Surrogate-model predictions

At the estimated HSE06 level, a complex of iodine substituting for oxygen and a hydrogen atom at an interstitial site in polar orthorhombic HfO2 (remark: shallow levels aren't counted) shows a location of ε(0/-2) above the valence band edge of 5.18 eV.